Machine-learning estimates for materials that may not exist (not simulated directly):

We ran ML-r2SCAN on silicon strontium titanium oxynitride glass (Sr/(Si+Sr+Ti) = 0.32, Ti/(Si+Sr+Ti) = 0.11, N/(N+O) = 0.27) (remark: a learned potential made the glass) and found that its ΔEf is -2.56 eV per atom.